Surrogate-model predictions

ML-HSE06 gives the Sc_Zr-Na_i pair in monoclinic ZrO2 (P21/c) (remark: shallow levels aren't counted) a +1/0 ionization level above the VBM of 0.4 eV.

estimated HSE06 predicts that a complex of H at an interstitial site and Sc occupying one Ge site at nearest-neighbour separation in quartz-type GeO2 has a binding energy (positive if they attract) (Sc_Ge(0) + H_i(+1) → Sc_Ge–H_i(+1)) of 0.83 eV.

ML-predicted HSE06 gives the Ge_Si-Zn_Si complex in sinoite (Si2N2O) (remark: shallow levels aren't counted) a -1/-2 thermodynamic level (from VBM) of 2.14 eV.

estimated HSE06 predicts that Hf on the Si site paired with a Fe interstitial in α-quartz SiO2 has a neutral complex dissociation energy of 0.47 eV.

ML-predicted HSE06 predicts that the Na_Ca-K_i pair in fluorite CaF2 (remark: shallow levels aren't counted) has a ε(+1/0) − E_V of 0.78 eV.

ML-predicted HSE06 predicts that the C-on-S substitution as a nearest neighbour of the N interstitial in 2H-MoS2 (P63/mmc) has a binding energy evaluated at mid-gap of 2.18 eV.

surrogate HSE06 gives the first-neighbour pair formed by one Sc atom in place of a host C atom and one B atom in place of a host C atom in 4H-SiC a neutral complex dissociation energy of 1.63 eV.

ML-predicted HSE06 predicts that a nearest-neighbor pair of a silicon interstitial and a N_Si substitution in silicon (remark: shallow levels aren't counted) has a thermodynamic charge transition level (+1/-1) from the valence band of 0.66 eV.

ML-HSE06 predicts that the Fe_Ti-K_i pair in anatase (TiO2) (remark: shallow levels aren't counted) has an energy of the +2/+1 transition above the valence band top of 0.97 eV.

surrogate HSE06 gives interstitial Cu paired with a single K atom replacing Ga at nearest-neighbour distance in zinc-blende GaP a binding energy (Fermi level at mid-gap) of 1.09 eV.

ML-predicted HSE06 predicts that the C_N-Sn_B pair in zinc-blende BN has a binding energy with pair and constituents neutral of 5.65 eV.

ML-estimated HSE06 gives N substituting for O and W substituting for Y side by side in cubic Y2O3 (Ia-3) a binding energy of the pair in charge state -1 of 0.8 eV.

ML-HSE06 predicts that a single Fe interstitial with Ga on the In sublattice as its nearest neighbour in bixbyite In2O3 has an energy lowering upon pairing, Ga_In(0) + Fe_i(+3) → Ga_In–Fe_i(+3) of 0.51 eV.

ML-predicted r2SCAN meta-GGA predicts that vanadium interstitial migration in garnet Al5O12Y3 (charge state +2) has a migration barrier of 1.1 eV.

ML-HSE06 gives I on Te's site next to Si on Te's site in cubic CdTe a neutral binding energy of 0.74 eV.

ML-predicted HSE06 predicts that interstitial Be, q = +2 in diamond has a migration barrier of 1.39 eV.

estimated HSE06 predicts that B on Si's site next to C on N's site in β-Si3N4 has an association energy for B_Si(-1) + C_N(+1) → B_Si–C_N(0) of 1.58 eV.

ML-estimated HSE06 predicts that a complex of Sn at an Al site and a H_i interstitial in α-Al2O3 has an energy gain upon Sn_Al(+1) + H_i(+1) → Sn_Al–H_i(+2) of -0.33 eV.

ML-HSE06 predicts that the Al_Hf-Co_i complex in monoclinic HfO2 (P21/c) (remark: shallow levels aren't counted) has an energy of the +3/+2 transition above the valence band top of 0.14 eV.

surrogate HSE06 predicts that the first-neighbour pair formed by the Y_Ga substitutional defect and one N atom in an interstitial position in cubic GaAs has a binding energy evaluated at mid-gap of 0.36 eV.

ML-estimated HSE06 predicts that substitutional Sr on the Zn site next to W occupying one Zn site in sphalerite ZnSe has a binding energy (positive if they attract) (Sr_Zn(0) + W_Zn(+1) → Sr_Zn–W_Zn(+1)) of 0.12 eV.

estimated HSE06 predicts that the C_Sc-S_O complex in bixbyite Sc2O3 (remark: shallow levels aren't counted) has a position of the +1/-1 level above the VBM of 4.26 eV.

surrogate HSE06 gives a nearest-neighbor pair of Cu replacing a Ga atom and Cd in place of one Ga atom in β-Ga2O3 a binding energy (positive if they attract) (Cd_Ga(+1) + Cu_Ga(+1) → Cd_Ga–Cu_Ga(+2)) of 0.19 eV.

estimated HSE06 predicts that Ca on Mg's site next to a vacancy of O in rock-salt MgO has a stabilization energy of the pair in Ca_Mg(0) + v_O(+2) → Ca_Mg–v_O(+2) of 0.12 eV.